# Approximate values from a learned model

## Hg6BiF12 (R-3)
ML-r²SCAN+U results
ω_p: 1.48 eV

## zirconium tritelluride (001)/platinum (111) stack
ML-r²SCAN+rVV10 results
remark: this method failed a lab check
separation work: 1.63 J/m²

## interface between nickel (001) and zinc fluoride (110)
ML-r²SCAN+rVV10 results
remark: this method failed a lab check
ideal work of separation (W_sep): 1.00 J/m²

## Y4MnFe2AlO12 (P2_1/c), (010) facet
ML-r2SCAN results
ionization energy: 4.95 eV

## lanthanum ferrite (100)/cubic lanthanum oxide (110) interface
ML-r²SCAN+rVV10 with HSE06 band edges results
band offset VBM(LaFeO3) − VBM(La2O3): 0.24 eV

## amorphous As83Sc17 oxynitride with 23% N
ML-r2SCAN results
remark: a learned potential made the glass
energy of formation: -1.74 eV per atom

## Ba3PdSb2 (Pnma)
ML-G0W0 with spin-orbit coupling results
predicted band gap E_g: 0.72 eV

## crystalline lanthanum nitride/a-HfO2 interface
ML-r2SCAN results
remark: a learned potential made the glass
work of separation W_sep without relaxation: 2.26 J/m²

## AlInCo2 (P-43m)
ML-PBEsol results
electron-phonon resistivity at 300 K: 10.6 micro-ohm cm

## Be2Cu2Ge5N9 (C2/m)
ML-DD-RSH-CAM with spin-orbit coupling results
predicted band gap E_g: 2.16 eV

## TaPdSb (Pnma), (201) facet
ML-r2SCAN results
electron work function: 4.42 eV

## Y4InAgPt2 (R3m)
ML-r2SCAN results
predicted band gap E_g: 0.00 eV

## Si3H9Al3NO14P3 (Cc)
ML-HSE06 results
predicted band gap E_g: 7.10 eV

## interface between titanium aluminide (101) and lanthanum oxyorthosilicate (100)
ML-r²SCAN+rVV10 results
remark: this method failed a lab check
ideal work of separation (W_sep): 1.28 J/m²

## a-Si–La–Al–O (20.5 at.% Si, 8.3 at.% La, 7.2 at.% Al and 64.1 at.% O)
ML-HSE06 results
remark: a learned potential made the glass
predicted electronic gap counting tail states: 5.71 eV

## Am3RuO6 (R-3)
ML-r²SCAN+U and HSE06 results
static dielectric constant κ: 18.4

## HoZrIn2B3 (P-3m1), (0001) facet
ML-r2SCAN results
electron work function: 4.29 eV

## Ba7Ca14Si9N6 (P3m1)
ML-r2SCAN results
electron-phonon resistivity at 300 K: 139 micro-ohm cm

## amorphous Sr52Bi48 oxide
ML-r²SCAN+rVV10 results
remark: a learned potential made the glass
formation energy E_f: -2.09 eV per atom

## TiWAl6 (P4/mmm)
ML-r2SCAN results
bulk modulus K: 138 GPa

## InP0.4375As0.5625/In0.5Al0.5As0.3125P0.6875 heterostructure on a (110) InAs substrate
ML-HSE06 + spin-orbit coupling results
remark: this method failed a lab check
band offset VBM(InAs0.5625P0.4375) − VBM(In0.5Al0.5As0.3125P0.6875): 0.12 eV

## Cs2Au2P2S6 (C2/m), magnesium in an interstitial position (Mg_i)
an ML model of the study of a defect (r²SCAN+rVV10, against HSE06's band edges) results
remark: further charges may be stable
defect formation energy (DFE) with E_F at the center of the band gap, under defect-favoring growth conditions: 2.69 eV

## BaSr6Sn2P2Pt3 (P-3m1)
ML-r2SCAN results
ω_p: 1.94 eV

## Mg9Ga4Cu12Ag8 (Pmmn), (101) facet
ML-r2SCAN results
electron work function: 4.02 eV

## BaCr4SiIrN3 (P4/nmm)
ML-HSE06 results
predicted band gap E_g: 0.00 eV

## cadmium telluride (100) covered by Nb3B4 (001)
ML-r²SCAN+rVV10 with HSE06 band edges results
remark: this method failed a lab check
Schottky barrier Φ_n: 0.23 eV

## a-La–Bi–Zr–O (13.9 at.% La, 12.1 at.% Bi, 11.7 at.% Zr and 62.3 at.% O)
ML-r²SCAN with HSE06's shift results
remark: a learned potential made the glass; this method failed a lab check
predicted Tauc gap: 3.61 eV

## AlSc2N3 (P-3m1), at 300 K
ML-r2SCAN results
phonon thermal conductivity of the isotopically pure crystal: 17.5 W/m·K

## bilayer VI2
ML-r²SCAN+rVV10 results
remark: this method failed a lab check
interfacial work of separation: 0.206 J/m²

## In0.0625Al0.9375As/AlAs0.5625P0.4375 on Ge(110)
ML-HSE06 + spin-orbit coupling results
remark: this method failed a lab check
band offset VBM(In0.0625Al0.9375As) − VBM(AlAs0.5625P0.4375): 0.24 eV

## Ti2Rh3In2 (R-3m), (01-12) facet
an ML model of the study of adsorption in HSE06+D4 (starting from r²SCAN's structures) results
adsorption energy ΔE_F calculated with HSE06+D4: -2.00 eV

## amorphous Fe56Ir25P19 oxide
ML-r²SCAN with HSE06's shift results
remark: a learned potential made the glass; this method failed a lab check
predicted Tauc gap: 3.80 eV